compound & space group & theory & phonon zero-point energy E$_{ZP}$ [meV/atom] \\
\hline
La4O4S3 & Amm2 & ML-DFT (r2SCAN) & 44.3 \\
Tm2BeBi6As2O16 & R-3 & ML-DFT (r2SCAN) & 58.8 \\
monoclinic terbium calcium oxyborate (Ca$_{4}$TbO(BO$_{3}$)$_{3}$) & #8 & ML-DFT (r2SCAN) & 86 \\
rhombohedral Ba$_{6}$Ni$_{5}$O$_{15}$ & #155 & ML-r²SCAN+U & 59.5 \\
monoclinic CaSrZnS$_{3}$ & #8 & ML-r²SCAN+rVV10 & 34.7 \\
monoclinic Cs$_{4}$Ag$_{5}$Bi$_{5}$Cl$_{24}$ & #13 & ML-r²SCAN+rVV10 & 21.4 \\
rhombohedral CaZnAsI & #166 & ML-r²SCAN+rVV10 & 24.6 \\
tetragonal CSiO$_{4}$ & #88 & ML-DFT (r2SCAN) & 120 \\
cubic Cr$_{3}$Te$_{4}$Mo$_{3}$ & #229 & ML-r²SCAN+rVV10 & 29.8 \\
tetragonal Ta$_{2}$Na$_{2}$TeO$_{5}$ & #136 & ML-DFT (r2SCAN) & 55.4 \\
triclinic Mg$_{4}$In$_{2}$O$_{6}$(O$_{2}$) & #1 & ML-DFT (r2SCAN) & 67.1 \\
Mg8B3CBr4N8 & P1 & ML-DFT (r2SCAN) & 82 \\
MnSnO4 & P2/m & ML-r²SCAN+rVV10 & 76 \\
tetragonal Cr$_{3}$SnN & #115 & ML-DFT (r2SCAN) & 43.6 \\
orthorhombic Ca$_{3}$AlP$_{3}$ & #62 & ML-r²SCAN+rVV10 & 41.3 \\
tetragonal Ca$_{4}$SrO$_{5}$ & #87 & ML-DFT (r2SCAN) & 51.4 \\
hexagonal perovskite rubidium nickel chloride & - & ML-r²SCAN+U+rVV10 & 27.4 \\
La5Si4 & P63mc & ML-DFT (r2SCAN) & 26.2 \\
orthorhombic ZnInAsSe$_{3}$ & #31 & ML-r²SCAN+rVV10 & 25.3 \\
orthorhombic RbTl$_{2}$Cl$_{7}$ & #62 & ML-r²SCAN+rVV10 & 24.0 \\
orthorhombic Ca$_{2}$HfSe$_{4}$ & #65 & ML-DFT (r2SCAN) & 27.0 \\
tetragonal praseodymium niobate (PrNbO$_{4}$) & #109 & ML-DFT (r2SCAN) & 62.4 \\
tetragonal RaSr$_{2}$Cu$_{2}$F$_{10}$ & #139 & ML-DFT (r2SCAN) & 41.9 \\
trigonal Na$_{2}$ZnTeS & #156 & ML-r²SCAN+rVV10 & 27.7 \\